Machine-learning estimates, not calculations

hexagonal BN, As on N's site next to O on N's site | ML-estimated HSE06 (remark: shallow levels aren't counted) | location of ε(0/-1) above the valence band edge 5.08 eV
rutile TiO2 (P42/mnm), interstitial Cu paired with interstitial Ti | estimated HSE06 | binding energy (positive if they attract) (Cu_i(+1) + Ti_i(+4) → Cu_i–Ti_i(+5)) 0.3 eV
HfZrO4 (Pc), substitutional Sb on the Zr sublattice next to a N_i interstitial, an ordered alloy | ML-predicted HSE06 | complex binding energy for total charge -2 0.27 eV
β-Ga2O3, Mo_Ga-V_O complex | ML-HSE06 | binding energy in the neutral charge state 0.4 eV